Q: What does ML-DFT-r2SCAN give for orthorhombic TmSi2Ir10 (Pnma)?
A: The plasma frequency ωp is 2.61 eV.

Q: What does ML-DFT-r2SCAN give for Ir3PtSi4 (Pm)?
A: The plasma frequency ωp is 3.84 eV.